ML estimates for materials that may not exist (not simulated directly)

When La<sub>10</sub>Al<sub>7</sub>In<sub>6</sub>Si<sub>2</sub> [P6<sub>3</sub>/mmc, no. 194] is calculated with ML-r²SCAN, the zero point energy is 25.4 meV/atom.

When Li<sub>2</sub>TiSiP<sub>2</sub>O<sub>10</sub> [Cmcm, no. 63] is calculated with ML-r²SCAN, the zero point energy is 94 meV/atom.

When Ca<sub>3</sub>AlP<sub>3</sub> [Cmce, no. 64] is calculated with ML-r2SCAN+rVV10, the zero point energy is 40.6 meV/atom.

We ran ML-r²SCAN on Al4As3P [P-43m] and found that its zero point energy is 48.0 meV/atom.

When TaInNiSb12O23 [I23] is calculated with ML-r2SCAN+U, the zero point energy is 56.3 meV/atom.

When MnFeAgB4AuS12 [P-1] is calculated with ML-r2SCAN+rVV10, the zero point energy is 58.5 meV/atom.

When MgSrCr4Se8 [F-43m] is calculated with ML-r²SCAN, the zero point energy is 31.9 meV/atom.

We ran ML-r²SCAN on AgKF<sub>6</sub> [R-3, no. 148] and found that its zero point energy is 48.6 meV/atom.

When CsTi2Br7 [P21/m] is calculated with ML-r2SCAN+U+rVV10, the zero point energy is 22.7 meV/atom.

We ran ML-r²SCAN on Mn<sub>3</sub>Pt [P6<sub>3</sub>/mmc, no. 194] and found that its zero point energy is 30.5 meV/atom.

We ran ML-r²SCAN on Cs<sub>7</sub>PbI<sub>7</sub>O<sub>22</sub> [R3m, no. 160] and found that its zero point energy is 49.7 meV/atom.

We ran ML-r2SCAN+U on FeCoAs<sub>2</sub>RhO<sub>7</sub> [P4<sub>2</sub>/m, no. 84] and found that its zero point energy is 66.1 meV/atom.

We ran ML-r2SCAN+rVV10 on Eu<sub>2</sub>PbBr<sub>6</sub> [P-31m, no. 162] and found that its zero point energy is 15.7 meV/atom.

We ran ML-r²SCAN on Sr2OSe [Pnma] and found that its zero point energy is 32.0 meV/atom.

When Ti<sub>4</sub>Cu<sub>2</sub>O<sub>9</sub> [Cc, no. 9] is calculated with ML-r2SCAN+U, the zero point energy is 66.4 meV/atom.

We ran ML-r2SCAN+rVV10 on Cu₂CdGeSeS₃ [Cm, No. 8] and found that its zero point energy is 34.5 meV/atom.

When Ba<sub>3</sub>AlP<sub>3</sub> [Cmce, no. 64] is calculated with ML-r2SCAN+rVV10, the zero point energy is 30.7 meV/atom.

When Ho<sub>3</sub>Sn<sub>4</sub>Ge<sub>12</sub>Pt [C2/m, no. 12] is calculated with ML-r²SCAN, the zero point energy is 25.6 meV/atom.

When Hf<sub>3</sub>ZnBr<sub>2</sub>N<sub>4</sub> [I-42d, no. 122] is calculated with ML-r²SCAN, the zero point energy is 56.7 meV/atom.

When BaMgGeSb2 [Cmc21] is calculated with ML-r2SCAN+rVV10, the zero point energy is 22.7 meV/atom.

We ran ML-r²SCAN on Cs<sub>2</sub>CuCl<sub>2</sub>Se [I4/mmm, no. 139] and found that its zero point energy is 20.4 meV/atom.

We ran ML-r2SCAN+U on Sr<sub>2</sub>TiV<sub>3</sub>Cu<sub>8</sub>O<sub>14</sub> [C2/c, no. 15] and found that its zero point energy is 59.3 meV/atom.

We ran ML-r2SCAN+rVV10 on PdH2Se4O14 [C2221] and found that its zero point energy is 98 meV/atom.

We ran ML-r²SCAN on orthorhombic magnesium tin nitride and found that its zero point energy is 73.2 meV/atom.